Predictions of a model fitted to DFT for real and hypothetical materials (not simulated directly):

[ML-DFT (r2SCAN)] CaPd₆Sn₄ intermetallic (#187): shear modulus G = 25.1 GPa
[ML-DFT (r2SCAN)] Be₂GeWN₄ (#4): shear modulus G = 144 GPa
[ML-DFT (r2SCAN)] Sr₃Pd₃In₈ intermetallic (#71): shear modulus G = 29.4 GPa
[ML-r2SCAN+U] Gd7Cu16IrIn32 (P1): shear modulus G = 37.9 GPa
[ML-DFT (r2SCAN)] Y2SeTe (R-3m): shear modulus G = 34.0 GPa
[ML-r2SCAN+U] FeLuTeO₆ (#11): shear modulus G = 81 GPa
[ML-DFT (r2SCAN)] LaZn₃Ni₂Mo₇ intermetallic (#65): shear modulus G = 71 GPa
[ML-r2SCAN+U] Sr2Cu(PO4)2 (C2/m): shear modulus G = 29.4 GPa
[ML-DFT (r2SCAN)] sodium cobalt titanium oxide NaCoTiO₄ (#59): shear modulus G = 48.9 GPa
[ML-r2SCAN+rVV10] copper indium tin sulfide Cu₂InSnS₄ (#121): shear modulus G = 17.2 GPa
[ML-DFT (r2SCAN)] Th₂Ni₂Zn intermetallic (#65): shear modulus G = 31.6 GPa
[ML-r2SCAN+rVV10] Zr2Sc6Ta3SeS4 (C2/m): shear modulus G = 61 GPa